Estimates for ideal, clean interfaces

formula  theory  remark  work of separation [J/m²]
Pb(001) on CaSnO3(001) (orthorhombic perovskite structure)  ML-r2SCAN+rVV10  this method failed a lab check: a work of adhesion's change between two substrates  0.68
LaBi(100) on a SnO₂(100) substrate  ML-r2SCAN+rVV10  this method failed a lab check: work of separation  1.52
ZrN(110) with an Al(111) overlayer  ML-r2SCAN+rVV10  this method has passed no lab check, and failed one on pairs that react  2.98
V₃Si(111) on a ZrB₂(0001) substrate  ML-r2SCAN+rVV10  -  6.21
Sc₅Si₃(101̄0) on a Bi₂In₄S₉(001) substrate  ML-r2SCAN+rVV10  this method failed a lab check: work of separation  2.92
Pm-3m CoAl(100) on Fd-3m Ca2Ta2O7(100)  ML-r2SCAN+rVV10  this method failed a lab check: work of separation  1.37
InI(010) on a Ca₄Sb₂O(001) substrate  ML-r2SCAN+rVV10  -  0.59
LaRu₂(100) on a CoGe(001) substrate  ML-r2SCAN+rVV10  -  3.83
Pnma TiB(001) on P6/mmm YGa2(11-20)  ML-r2SCAN+rVV10  -  3.06
I4/mcm CuAl2(110) on Cmc21 Si2N2O(010)  ML-r2SCAN+rVV10  this method failed a lab check: work of separation  2.43
Pt(100) on a Ta₂B(001) substrate  ML-r2SCAN+rVV10  -  6.66
DyH₂(110) on a CuSe₂(010) substrate  ML-r2SCAN+rVV10  -  2.26
LaN(100) on a BaZrO₃(110) substrate  ML-r2SCAN+rVV10  -  0.72
Pd₃S(111) on an AuBr(001) substrate  ML-r2SCAN+rVV10  this method failed a lab check: work of separation  0.65
Mo-terminated MoB₂(0001) with a Ni(111) overlayer  ML-r2SCAN+rVV10  this method has passed no lab check, and failed one on pairs that react  4.84
Pt₃Te₄(0001) on a Pd₃Sn(110) substrate  ML-r2SCAN+rVV10  -  1.77
Im-3m W(110) on P42/m La2Pd2O5(100)  ML-r2SCAN+rVV10  this method failed a lab check: work of separation  1.61
YMg(111) on a Na₄OI₂(001) substrate  ML-r2SCAN+rVV10  this method failed a lab check: work of separation  0.45
PdSb₂(111) on a CdAs₂(100) substrate  ML-r2SCAN+rVV10  this method failed a lab check: work of separation  1.65
P4/mbm Hf3Si2(111) on P-3m1 SrMg2As2(0001)  ML-r2SCAN+rVV10  this method failed a lab check: work of separation  1.5
MnPt(101) on an Ir₃Si₄(100) substrate  ML-r2SCAN+rVV10  -  3.15
Si₂N₂O(100) on a NdGaO₃(110) substrate  ML-r2SCAN+rVV10  -  2.55
P63/mmc Ti2InN(0001) on I4/mcm Ni2B(110)  ML-r2SCAN+rVV10  -  4.99
Cs(110) on a Mg(101̄1) substrate  ML-r2SCAN+rVV10  -  0.5
Sc₂C(0001) on a SnSe₂(0001) substrate  ML-r2SCAN+rVV10  this method failed a lab check: work of separation  3.12
Zr₅Al₃C(0001) on a SnSb₂Te₄(0001) substrate  ML-r2SCAN+rVV10  this method failed a lab check: work of separation  2.1
CaCO₃(101̄4) with a Fe(110) overlayer  ML-r2SCAN+rVV10  this method failed a lab check: a work of adhesion's change between two substrates  0.94
HoHg(100) on a Ni₂Si(100) substrate  ML-r2SCAN+rVV10  -  3.99
Tb(0001) on a ZrNi₃(0001) substrate  ML-r2SCAN+rVV10  -  3.49
NbRh₃(111) on a Si(100) substrate  ML-r2SCAN+rVV10  this method failed a lab check: work of separation  3.74
P63/mmc Ru(0001) on P-62m NaO(0001)  ML-r2SCAN+rVV10  this method failed a lab check: work of separation  1.57
VRh₃(100) on a Ta₄AlC₃(0001) substrate  ML-r2SCAN+rVV10  -  5.84